# Machine-learning estimates for known or invented materials (not calculations)

compound & space group & functional & remark & result \\
\hline
a-Zr$_{50}$Al$_{20}$Ta$_{16}$Y$_{14}$ (at.%) & - & ML-DFT-r2SCAN & a learned potential made the glass; the modulus is about 15% above a fully relaxed glass's & modulus of elasticity in tension 79 GPa \\
LaPt$_5$ contact on Cd$_2$SeTe(110) & - & ML-DFT-r2SCAN & - & interface energy 0.42 J/m^2 \\
La$_9$Mg$_4$InIr$_3$ & P$\bar{1}$ & ML-DFT-r2SCAN & - & formation energy from the elements -0.45 eV/atom \\
K$_{0.5}$Ag$_{0.5}$Ta$_{0.5}$Nb$_{0.5}$O$_3$–Ba$_{0.5}$Pb$_{0.5}$ZrO$_3$ heterointerface, coherently strained to (001)-oriented SrZr$_{0.5}$Hf$_{0.5}$O$_3$ & - & an ML model of a dielectric-dependent hybrid + spin-orbit coupling & this method failed a lab check & valence band offset of K$_{0.5}$Ag$_{0.5}$Ta$_{0.5}$Nb$_{0.5}$O$_3$ with respect to Ba$_{0.5}$Pb$_{0.5}$ZrO$_3$ -0.22 eV \\
Gd contact on GaN(000$\bar{1}$) & - & ML-r2SCAN with HSE06 band edges & this method failed a lab check; 4f levels left out & Schottky barrier Φ$_n$ 0.38 eV \\
film of cubic CaF$_2$(111) on high-temperature BaSiO$_3$(001) & - & ML-r2SCAN+rVV10 & this method failed a lab check & work of separation W$_{sep}$ 0.57 J/m^2 \\
Ti$_4$SnSi$_3$ & P2$_1$/m & ML-DFT-r2SCAN & - & direction-averaged coefficient of linear thermal expansion (CLTE) at 300 K 9.3 10⁻⁶/K \\
Sc$_5$Ga$_2$Sn$_2$ & Cmce & ML-DFT-r2SCAN & - & estimated band gap 0.00 eV \\